Estimates for ideal, clean interfaces

With estimated r2SCAN+rVV10, we obtain for Im-3m Ir3Ge7(100) on F-43m ScPdSb(100) (remark: this method failed a lab check: work of separation) a work of separation per unit area of 2.1 J/m2. Calculations on AgScO2(01-12) (R-3m) with a SnO2(110) (P42/mnm) overlayer with estimated r2SCAN+rVV10 yield a work of separation per unit area of 1.96 J/m2. Calculations on Mo(100) (Im-3m) with a Co2B(211) (I4/mcm) overlayer with estimated r2SCAN+rVV10 yield a work of separation per unit area of 5.25 J/m2. With estimated r2SCAN+rVV10, we obtain for Rb2PtS2(001) (Immm) with a Ti2AlC(0001) (P63/mmc) overlayer (remark: this method failed a lab check: work of separation) a work of separation per unit area of 0.36 J/m2. With estimated r2SCAN+rVV10, we obtain for BaAg2(011) (Imma) with a ScAl3(111) (Pm-3m) overlayer a work of separation per unit area of 1.46 J/m2. With estimated r2SCAN+rVV10, we obtain for CuAu(101) in contact with GeO2(0001) (quartz structure) (remark: this method failed a lab check: a work of adhesion's change between two substrates) an interface separation energy of 0.54 J/m2. Calculations on SrY2O4(001) (Pnma) with a MgB2(10-10) (P6/mmm) overlayer with estimated r2SCAN+rVV10 (remark: this method failed a lab check: work of separation) yield a work of separation per unit area of 1.98 J/m2. With estimated r2SCAN+rVV10, we obtain for Bi(0001) in contact with BeO(11−20) (wurtzite type) (remark: this method failed a lab check: a work of adhesion's change between two substrates) an interface separation energy of 0.29 J/m2.